ML-r2SCAN+rVV10 with HSE06 band edges predicts that a vacant Te site (VTe) in rhombohedral CdInSbTe (R3m, #160) (at the chemical potential limit most favorable to the defect) (remark: further charges may be stable) has a formation energy for EF in the middle of the band gap of 1.52 eV.